FeAlAs₂O₈ [No. 12] / ML-r2SCAN+U and HSE06 / refr. index 1.88
Al₆Cd₄O₁₃ [No. 148] / ML-HSE06 / refr. index 1.76